| formula | symmetry | system | method | result |
|---|---|---|---|---|
| Na5ScMo4O16 | I41/a | - | ML-DFT-r2SCAN | conduction-band effective mass parallel to the ab plane 4 m_e |
| Au2RhCo | I-4m2, No. 119 | - | ML-DFT-r2SCAN | lowest free-carrier plasma energy 5.0 eV |
| Ca6Sc18Sb9Pb4N10 | I4/mmm, No. 139 | - | ML-r²SCAN+rVV10 | rms Fermi velocity ⟨v_F²⟩^(1/2) 3.9 ×10⁵ m/s |
| ZnMnSc | P6_3/mmc, No. 194 | - | ML-DFT-r2SCAN | reflectance at 633 nm 55 % |
| CuCaBaO3 | C2/m, No. 12 | - | ML-r²SCAN and HSE06 | maximum polar LO phonon wavenumber 607 cm-1 |
| Ti2V5 | C2/m, No. 12 | - | ML-DFT-r2SCAN | average interband contribution to Im(ε) in the 800–2500 nm range 48 |
| Ce5Sb3 | P6_3/mcm, No. 193 | - | ML-r²SCAN+rVV10 | ferromagnetic stabilization energy relative to the lowest competing magnetic order 19 meV per magnetic atom |
| GaZnN | F-43m, No. 216 | - | ML-DFT-r2SCAN | reflectance at 633 nm 46 % |
| La2F5Cl | Pm, No. 6 | - | ML-r²SCAN+rVV10 | SOC-corrected formation energy -3.8 eV atom⁻¹ |
| Sc4Ge2O7S3 | I41/amd | (105) surface | ML-DFT-r2SCAN | mean tensile surface stress (τ11 + τ22)/2 1.3 N/m |
| Zr2KO6(0001) slab | P-31m, No. 162 | - | ML-DFT-r2SCAN | mean tensile surface stress (τ11 + τ22)/2 -0.5 N/m |
| Ho5TeS4 | R-3m, No. 166 | - | ML-r²SCAN+rVV10 | Re(ε) at 633 nm -7 |